Surrogate-model predictions

Compound & Space group & Case & Functional & Result \\
\hline
hexagonal BN & - & $\mathrm{Be_{i}}$-$\mathrm{Fe_{i}}$ pair & ML-estimated HSE06 & E$_{bind}$ for Fermi energy at mid-gap (energy cost of separating the pair) 0.63 eV \\
2H-AlN & - & $\mathrm{Al_{N}}$-$\mathrm{N_{i}}$ pair & ML-estimated HSE06 & E$_{bind}$ for ($\mathrm{Al_{N}}$-$\mathrm{N_{i}}$)$^{-1}$ formed from $\mathrm{Al_{N}}^{0}$ + $\mathrm{N_{i}}^{-1}$ (energy cost of separating the pair) 2.92 eV \\
diamond cubic Si & No. 227 & $\mathrm{As_{Si}}$-$\mathrm{Mn_{i}}$ pair & ML-estimated HSE06 & E$_{bind}$ for ($\mathrm{As_{Si}}$-$\mathrm{Mn_{i}}$)$^{0}$ formed from $\mathrm{As_{Si}}^{+1}$ + $\mathrm{Mn_{i}}^{0}$ + e⁻ (energy cost of separating the pair) 0.36 eV \\
CuAu-I ordered InGaAs$_{2}$ & - & $\mathrm{Lu_{Ga}}$-$\mathrm{Y_{In}}$ pair, an ordered alloy & surrogate HSE06 & E$_{bind}$ for ($\mathrm{Lu_{Ga}}$-$\mathrm{Y_{In}}$)$^{0}$ formed from $\mathrm{Lu_{Ga}}^{0}$ + $\mathrm{Y_{In}}^{0}$ (energy cost of separating the pair) -0.05 eV \\
HfO2 & Pca21 & C on O's site next to interstitial Na & ML-predicted HSE06 & E$_{bind}$ for ($\mathrm{C_{O}}$-$\mathrm{Na_{i}}$)$^{-1}$ formed from $\mathrm{C_{O}}^{-2}$ + $\mathrm{Na_{i}}^{+1}$ (energy cost of separating the pair) 0.71 eV \\
anatase TiO$_{2}$ & No. 141 & $\mathrm{As_{O}}$-$\mathrm{Cl_{O}}$ pair & surrogate HSE06 & E$_{bind}$ for ($\mathrm{As_{O}}$-$\mathrm{Cl_{O}}$)$^{+4}$ formed from $\mathrm{As_{O}}^{+3}$ + $\mathrm{Cl_{O}}^{+1}$ (energy cost of separating the pair) 0.15 eV \\
rutile GeO$_{2}$ & No. 136 & $\mathrm{Ga_{Ge}}$-$\mathrm{Ni_{i}}$ pair & estimated HSE06 & E$_{bind}$ for ($\mathrm{Ga_{Ge}}$-$\mathrm{Ni_{i}}$)$^{+1}$ formed from $\mathrm{Ga_{Ge}}^{-1}$ + $\mathrm{Ni_{i}}^{+2}$ (energy cost of separating the pair) 1.09 eV \\
MgO & No. 225 & $\mathrm{In_{Mg}}$-$\mathrm{Cu_{i}}$ pair & ML-HSE06 & E$_{bind}$ for ($\mathrm{In_{Mg}}$-$\mathrm{Cu_{i}}$)$^{+2}$ formed from $\mathrm{In_{Mg}}^{+1}$ + $\mathrm{Cu_{i}}^{+1}$ (energy cost of separating the pair) -0.43 eV \\
InGaZnO$_{4}$ & No. 10 & $\mathrm{P_{O}}$-$\mathrm{Zn_{Ga}}$ pair, an ordered alloy & ML-predicted HSE06 & E$_{bind}$ for neutral pair from neutral constituents (energy cost of separating the pair) 2.06 eV \\
monoclinic ZrO2 & P21/c & Li on Zr's site next to interstitial C & ML-predicted HSE06 & E$_{bind}$ for ($\mathrm{Li_{Zr}}$-$\mathrm{C_{i}}$)$^{-5}$ formed from $\mathrm{Li_{Zr}}^{-3}$ + $\mathrm{C_{i}}^{-2}$ (energy cost of separating the pair) -0.78 eV \\
wurtzite ZnO & P63mc & Sn on Zn's site next to interstitial Cl & ML-HSE06 & E$_{bind}$ for ($\mathrm{Sn_{Zn}}$-$\mathrm{Cl_{i}}$)$^{+3}$ formed from $\mathrm{Sn_{Zn}}^{+2}$ + $\mathrm{Cl_{i}}^{+1}$ (energy cost of separating the pair) -1.05 eV \\
theta-Al$_{2}$O$_{3}$ & - & $\mathrm{Ga_{Al}}$-$\mathrm{Sc_{Al}}$ pair & surrogate HSE06 & E$_{bind}$ for ($\mathrm{Ga_{Al}}$-$\mathrm{Sc_{Al}}$)$^{0}$ formed from $\mathrm{Ga_{Al}}^{0}$ + $\mathrm{Sc_{Al}}^{0}$ (energy cost of separating the pair) 0.01 eV \\
wurtzite GaN & P63mc & P on Ga's site next to Si on Ga's site & ML-HSE06 & E$_{bind}$ for ($\mathrm{P_{Ga}}$-$\mathrm{Si_{Ga}}$)$^{+1}$ formed from $\mathrm{P_{Ga}}^{0}$ + $\mathrm{Si_{Ga}}^{+1}$ (energy cost of separating the pair) 0.33 eV \\
2H-WSe2 & P63/mmc & Mo on W's site next to Mo on W's site & estimated HSE06 & E$_{bind}$ for Fermi energy at mid-gap (energy cost of separating the pair) -0.16 eV \\
2H-WS$_{2}$ & No. 194 & $\mathrm{Fe_{W}}$-$\mathrm{O_{S}}$ pair & surrogate HSE06 & E$_{bind}$ for neutral pair from neutral constituents (energy cost of separating the pair) 0.05 eV \\
2H-MoS$_{2}$ & No. 194 & $\mathrm{As_{Mo}}$-$\mathrm{N_{S}}$ pair & ML-estimated HSE06 & E$_{bind}$ for ($\mathrm{As_{Mo}}$-$\mathrm{N_{S}}$)$^{-2}$ formed from $\mathrm{As_{Mo}}^{-1}$ + $\mathrm{N_{S}}^{-1}$ (energy cost of separating the pair) -0.36 eV \\
zinc-blende GaP & - & $\mathrm{F_{P}}$-$\mathrm{O_{i}}$ pair & ML-HSE06 & E$_{bind}$ for ($\mathrm{F_{P}}$-$\mathrm{O_{i}}$)$^{+1}$ formed from $\mathrm{F_{P}}^{+1}$ + $\mathrm{O_{i}}^{0}$ (energy cost of separating the pair) 0.85 eV \\
β-Ga$_{2}$O$_{3}$ & - & $\mathrm{Sr_{Ga}}$-$\mathrm{Fe_{i}}$ pair & ML-predicted HSE06 & E$_{bind}$ for ($\mathrm{Sr_{Ga}}$-$\mathrm{Fe_{i}}$)$^{+1}$ formed from $\mathrm{Sr_{Ga}}^{-1}$ + $\mathrm{Fe_{i}}^{+2}$ (energy cost of separating the pair) 1.06 eV \\
rhombohedral perovskite LaAlO$_{3}$ & - & $\mathrm{C_{Al}}$-$\mathrm{Nb_{Al}}$ pair & ML-predicted HSE06 & E$_{bind}$ for Fermi energy at the valence band edge (energy cost of separating the pair) -0.46 eV \\
3C-SiC & - & $\mathrm{O_{Si}}$-$\mathrm{F_{i}}$ pair & estimated HSE06 & E$_{bind}$ for ($\mathrm{O_{Si}}$-$\mathrm{F_{i}}$)$^{+1}$ formed from $\mathrm{O_{Si}}^{+2}$ + $\mathrm{F_{i}}^{-1}$ (energy cost of separating the pair) 3.5 eV \\
diamond-cubic Ge & - & $\mathrm{P_{Ge}}$-$\mathrm{Te_{Ge}}$ pair & ML-estimated HSE06 & E$_{bind}$ for ($\mathrm{P_{Ge}}$-$\mathrm{Te_{Ge}}$)$^{+2}$ formed from $\mathrm{P_{Ge}}^{+1}$ + $\mathrm{Te_{Ge}}^{+2}$ + e⁻ (energy cost of separating the pair) -0.26 eV \\
ZB InP & - & $\mathrm{Mg_{In}}$-$\mathrm{Mo_{In}}$ pair & ML-predicted HSE06 & E$_{bind}$ for Fermi energy at the conduction band edge (energy cost of separating the pair) 0.05 eV \\
bixbyite In2O3 & Ia-3 & Sc on In's site next to Zn on In's site & ML-HSE06 & E$_{bind}$ for Fermi energy at the conduction band edge (energy cost of separating the pair) 0.06 eV \\
cubic Y2O3 & Ia-3 & In on Y's site next to N on O's site & ML-predicted HSE06 & E$_{bind}$ for ($\mathrm{In_{Y}}$-$\mathrm{N_{O}}$)$^{0}$ formed from $\mathrm{In_{Y}}^{0}$ + $\mathrm{N_{O}}^{0}$ (energy cost of separating the pair) 0.41 eV \\